Estimates, from a fitted model

Columns: ML-estimated formation enthalpy [eV/atom]; ML-estimated highest Γ-point phonon frequency [cm⁻¹]; ML-estimated incompressibility [GPa]
Zn4Se: -0.27 220 54
AgBr<sub>23</sub>Cd<sub>3</sub>Cs<sub>12</sub>Pb<sub>2</sub>: -1.6 170 13
orthorhombic Yb<sub>2</sub>CaSe<sub>4</sub> (Pnma): -2.0 210 59
Ca<sub>8</sub>Te<sub>3</sub>Cl<sub>12</sub>O<sub>8</sub>: -2.4 660 30
SnTi<sub>3</sub>O<sub>8</sub>: -2.9 820 210
Ti<sub>4</sub>Sb: -0.40 310 110
Ni2Ge: -0.31 290 180
Au<sub>5</sub>Gd: -0.39 170 120
PtCo<sub>2</sub>Ge: -0.26 240 220
CaFe(SiTe3)2: -0.51 490 32
Sn<sub>2</sub>Yb<sub>2</sub>S<sub>7</sub>: -1.3 350 57
Al<sub>3</sub>Rb<sub>5</sub>K<sub>3</sub>As<sub>3</sub>F<sub>32</sub>: -3.0 740 25
HoAu<sub>0.4</sub>Ni<sub>1.6</sub>: -0.52 250 120
HgLi<sub>2</sub>O<sub>2</sub>: -1.5 740 53
NI<sub>3</sub>: 0.35 790 8
SrKF<sub>3</sub>: -3.7 340 44
orthorhombic Cu<sub>2</sub>NaF<sub>2</sub> (Pnma): -1.6 400 54
trigonal copper(II) iodide (P-3m1): -0.22 180 17
MoCF<sub>7</sub>: -2.1 1400 11
Rb3MoCl6 (P-31c): -1.9 280 16
CdFe: 0.15 220 90
hexagonal Pd<sub>2</sub>Nb (P6/mmm): -0.37 220 210
FeMg: 0.06 320 72
Li<sub>2</sub>O<sub>3</sub>: -1.2 900 51
AlW2: -0.08 380 250
aluminum dichloride: -1.6 520 10
ErCa: -0.02 130 28
Mo<sub>0.4</sub>Pt<sub>2.6</sub>: -0.13 190 280
Tl2Se3: -0.23 220 22
zinc hydride: 0.04 1800 23
Ni<sub>6</sub>SrGe<sub>6</sub>: -0.38 300 130
Bi<sub>2</sub>Ag<sub>3</sub>I<sub>9</sub>: -0.36 150 15